the a-HfO2–Sb3Ni interface, interfacial oxygen 2 nm⁻² was studied in ML-r2SCAN (remark: a learned potential made the glass; this method failed a lab check), where its effective work function equals 5.02 eV.

Within ML-r²SCAN+rVV10, amorphous Al68Si29Zr3 oxide (remark: a learned potential made the glass) is found to have a density of 2.97 g/cm³.

the In (001)–ML phosphorene interface was studied in ML-r²SCAN+rVV10 with HSE06 band edges (remark: this method failed a lab check), where its electron barrier equals 0.35 eV.

Within ML-r2SCAN, PbTi3O7 [P21/m] is found to have a mean linear thermal expansion at 300 K of 7.6 ppm/K.

A dilute Al solute in Au [R-3m] was studied in ML-r²SCAN+rVV10, where its heat of solution from its element equals -0.78 eV.

Sc5TiAu4 [P4/mmm] was studied in ML-r2SCAN, where its energy of formation equals -0.66 eV per atom.

the orthorhombic OsP2 (101)/half-Heusler DyNiSb (100) heterojunction was studied in ML-r²SCAN+rVV10 with HSE06 band edges (remark: 4f levels left out), where its valence offset (film less substrate) equals -0.43 eV.

amorphous antimony-tellurium-sulfur (28 at.% Sb, 29 at.% Te and 43 at.% S) was studied in ML-r²SCAN+rVV10 (remark: a learned potential made the glass), where its formation energy equals -0.08 eV/atom.

Ba5In2Se8 [Fmm2] was studied in ML-DD-r²SCANH with spin-orbit coupling, where its estimated band gap equals 3.25 eV.

Hf4Ti6ZnCu3 [Pnma] was studied in ML-r2SCAN, where its estimated band gap equals 0.00 eV.

Within ML-r²SCAN+rVV10, ScZrRh2SbTe [R3m] is found to have an estimated band gap of 1.11 eV.

NaCu2O2 [C2/m] (absolute temperature 300 K) was studied in ML-r²SCAN+U, where its isotopically pure lattice thermal conductivity equals 7.4 W/(m K).

Within ML-r²SCAN+rVV10 with HSE06 band edges, the cubic CaF2 (110)/monoclinic ScNbO4 (010) heterojunction is found to have a valence offset (film less substrate) of -2.25 eV.

Within ML-r2SCAN, Rh2Sn on AlGaSb2(110) is found to have an interface energy of 0.05 J/m².

amorphous Si19.2Ca16.5Ba8.9O38.2N17.1 was studied in ML-r²SCAN+rVV10 (remark: a learned potential made the glass), where its density equals 3.62 g/cm³.

Within ML-r2SCAN, Er4Zr2Ga6CuRh7 [C2/m] (remark: 4f levels left out) is found to have an estimated band gap of 0.00 eV.

Na4In3GaB2O11 [C2] was studied in ML-r²SCANh (remark: without LO-TO splitting), where its top optical phonon equals 1183 cm⁻¹.

Within ML-r²SCAN0, Ca2PtO4 [Cmc21] is found to have an estimated band gap of 3.62 eV.

Within ML-PBEsol, Li5Ba2 [R-3m] is found to have an energy of formation of 0.01 eV per atom.

Within ML-r²SCAN with HSE06's shift, amorphous gallium-phosphorus-selenium (14 at.% Ga, 24 at.% P and 62 at.% Se) (remark: a learned potential made the glass; this method failed a lab check) is found to have an estimated Tauc gap of 1.71 eV.

Within ML-r2SCAN, the a-SiO2–Nb3Si interface (remark: a learned potential made the glass; this method failed a lab check) is found to have an effective work function of 4.04 eV.

Within ML-r2SCAN, the Au–Pt antisite pair in CaPtAuAl5 [Imm2] (charge: 0) is found to have an energy to exchange two nearby atoms of 0.25 eV.

the BaTi0.75Hf0.25O3/KTaO3 interface on a (001) Ba0.5Sr0.5ZrO3 substrate was studied in an ML model of a dielectric-dependent hybrid + SOC (remark: this method failed a lab check), where its hole barrier from the first layer into the second equals 0.07 eV.

Within ML-r2SCAN, Mg2Ca2Cd3P3F5 [P4/nmm] is found to have a bulk modulus of 74 GPa.

Within ML-r²SCAN+rVV10, amorphous Ta-doped WO3 (16 cation % Ta) (remark: a learned potential made the glass) is found to have a formation energy of -2.32 eV/atom.

Within ML-r²SCAN+rVV10 with HSE06 band edges, a thallium-on-indium substitution in Zn3In2Se6 [R3] (at the chemical potential limit most favorable to the defect) (remark: further charges may be stable) is found to have a formation energy with Fermi level in mid gap of 0.33 eV.

Within ML-r²SCAN+rVV10, amorphous Ga-Sn-Al-O (cation ratio Ga:Sn:Al = 54:26:20) (remark: a learned potential made the glass) is found to have a Young's modulus of 133 GPa.

Within ML-HSE06 on a learned potential's paths, Bi migration by the interstitial mechanism in CaBi2FeO6 [R3] (charge: 2, path: the easiest) is found to have a migration barrier of 0.72 eV.

YZn2AsN [P4/mmm] was studied in ML-r2SCAN, where its estimated band gap equals 0.00 eV.

Within ML-r²SCAN+rVV10, the (10-3) surface of ReBi3As6F16 [P21/m] (from the bulk band edges) is found to have an ionization potential of 5.17 eV.

amorphous Hf-Pb-Nb-Ta-O (cation ratio Hf:Pb:Nb:Ta = 45:32:14:9) was studied in ML-r²SCAN+rVV10 (remark: a learned potential made the glass), where its Young's modulus equals 74 GPa.

Ba3NiZn3 [C2/m] was studied in ML-r2SCAN, where its plasma frequency equals 2.32 eV.